# A fitted model's guesses for materials that may not exist (not simulated directly)

Calculations on Ba12Fe6Ga in Im-3 with ML-DFT-r2SCAN yield a bulk modulus B of 18 GPa. With ML-DFT-r2SCAN, we obtain for Ti2Pt2Y in I4/mmm, no. 139 a bulk modulus B of 143 GPa. With ML-DFT-r2SCAN, we obtain for Sn3In4W4 in I4/mmm, no. 139 a bulk modulus B of 108 GPa. Calculations on GaMnCa2Te5 in P-1, no. 2 with ML-r2SCAN+U yield a bulk modulus B of 29 GPa. With ML-r2SCAN+rVV10, we obtain for BaNdLiSe2S in C2 a bulk modulus B of 48 GPa. Calculations on Zr2AlFeSi2W2 in C2/m with ML-DFT-r2SCAN yield a bulk modulus B of 176 GPa. With ML-DFT-r2SCAN, we obtain for Mn2Al4SnSbPd2 in F-43m, no. 216 a bulk modulus B of 93 GPa. Calculations on ZnNi2Sr in R-3m, no. 166 with ML-DFT-r2SCAN yield a bulk modulus B of 67 GPa. With ML-DFT-r2SCAN, we obtain for Zr4MgO2 in Cmcm a bulk modulus B of 140 GPa. Calculations on Ag3Pd2Y in P6/mmm, no. 191 with ML-DFT-r2SCAN yield a bulk modulus B of 112 GPa. Calculations on Sn2Cd2N3As in C2, no. 5 with ML-r2SCAN+rVV10 yield a bulk modulus B of 100 GPa. Calculations on AuNbCo2 in Fm-3m, no. 225 with ML-DFT-r2SCAN yield a bulk modulus B of 186 GPa. With ML-DFT-r2SCAN, we obtain for Ga4Mg4Sr3 in Immm, no. 71 a bulk modulus B of 39 GPa. Calculations on Ir9As5 in R-3c, no. 167 with ML-DFT-r2SCAN yield a bulk modulus B of 233 GPa. Calculations on CaY2Mg3 in P4/mmm with ML-DFT-r2SCAN yield a bulk modulus B of 36 GPa. With ML-DFT-r2SCAN, we obtain for Cu2Al7S2 in Imm2, no. 44 a bulk modulus B of 84 GPa. With ML-DFT-r2SCAN, we obtain for WRe8V14Ta7C15 in Cm, no. 8 a bulk modulus B of 302 GPa. With ML-r2SCAN+U, we obtain for Zn2MnO4 in C2/m a bulk modulus B of 139 GPa. With ML-DFT-r2SCAN, we obtain for Ca2CoRuN2 in Pmmm a bulk modulus B of 103 GPa. Calculations on LaMn4Sb in F-43m with ML-DFT-r2SCAN yield a bulk modulus B of 56 GPa. Calculations on C7H6ClNO5 in P-1, no. 2 with ML-DFT-r2SCAN yield a bulk modulus B of 12 GPa. With ML-r2SCAN+rVV10, we obtain for InYSeS in P-6m2, no. 187 a bulk modulus B of 46 GPa. With ML-DFT-r2SCAN, we obtain for Sr2GaIr3Si4 in P-4m2 a bulk modulus B of 130 GPa. Calculations on Sn4RhIrSr2 in Amm2, no. 38 with ML-DFT-r2SCAN yield a bulk modulus B of 65 GPa.